Estimated by a model fitted to DFT

At the ML-estimated HSE06 level, a complex of C on the Ga site and interstitial Li in β-Ga2O3 (remark: shallow levels aren't counted) shows a transition level for +2/0 relative to the VBM of 3.91 eV.
According to ML-HSE06, Sb at a site normally held by C and substitutional Al on the C site side by side in diamond (remark: shallow levels aren't counted) has a transition level above valence band (+2/+1) of 1.48 eV.
At the estimated HSE06 level, the nearest-neighbour configuration of one Fe atom in place of a host Si atom and one Na atom in place of a host Si atom in α-quartz SiO2 (remark: shallow levels aren't counted) shows a -2/-3 level, VBM-referenced of 4.29 eV.
At the estimated HSE06 level, a complex of a Se_O substitution and an extra, interstitial Co atom in monoclinic ZrO2 (space group P21/c) (remark: shallow levels aren't counted) shows a transition level above valence band (+2/+1) of 2.68 eV.
According to ML-predicted HSE06, the C_Al-Sb_Al pair in α-Al2O3 (remark: shallow levels aren't counted) has a (+3/+1) level measured from the valence band maximum of 3.8 eV.
According to ML-HSE06, the nearest-neighbour configuration of interstitial Co and N occupying one C site in 4H-SiC (remark: shallow levels aren't counted) has a ε(+1/0) − E_V of 2.31 eV.
According to surrogate HSE06, an extra, interstitial C atom beside La replacing a Ge atom in alpha-quartz GeO2 (space group P3121) (remark: shallow levels aren't counted) has a thermodynamic +1/0 level above the valence band of 4 eV.
According to ML-predicted HSE06, the Mg_Ti substitutional defect and In at a site normally held by Ti on neighbouring sites in anatase TiO2 (remark: shallow levels aren't counted) has a -1/-3 thermodynamic level (from VBM) of 1.34 eV.
At the surrogate HSE06 level, a Sn atom occupying an Al site next to a vacant Al site in wurtzite AlN (remark: shallow levels aren't counted) shows a transition level above valence band (-1/-2) of 2.4 eV.
At the surrogate HSE06 level, indium substituting for lanthanum next to manganese at an aluminum site in rhombohedral LaAlO3 (space group R-3c) (remark: shallow levels aren't counted) shows a transition level above valence band (+1/0) of 1.79 eV.
At the ML-HSE06 level, Si in place of one N atom next to Te replacing a N atom in wurtzite GaN (space group P63mc) (remark: shallow levels aren't counted) shows a transition level above valence band (+1/0) of 1.4 eV.
According to ML-predicted HSE06, the Be_i-Mn_i pair in ZB InP (remark: shallow levels aren't counted) has a thermodynamic +3/+2 level above the valence band of 0.39 eV.